Properties predicted by machine learning for possibly hypothetical materials (not first-principles results):

Pnma PbBr2(101) on P-3m1 CaMg2N2(0001); ML-r2SCAN+rVV10; interface dipole: 1.11 eV
film of Pt(110) (Fm-3m) on CaF2(111) (Fm-3m); ML-r2SCAN+rVV10; interface dipole: 0.91 eV